Estimated by a model fitted to DFT

PbTiO₃ (100) [Pm3̄m] grown on WO₃ (001) [P4/nmm] | estimated r2SCAN+rVV10 | ideal work of separation (W_sep): 0.74 J/m²
Zr₂InN (101̄0) [P6₃/mmc] grown on GaN (101̄0) [P6₃mc] | estimated r2SCAN+rVV10 (remark: this method failed a lab check: work of separation) | ideal work of separation (W_sep): 1.92 J/m²
InTe (111) [Fm3̄m] grown on Bi₂Te₃ (0001) [R3̄m] | estimated r2SCAN+rVV10 (remark: this method failed a lab check: work of separation) | ideal work of separation (W_sep): 0.54 J/m²
NbB (010) [Cmcm] grown on Mo (110) [Im3̄m] | estimated r2SCAN+rVV10 | ideal work of separation (W_sep): 4.92 J/m²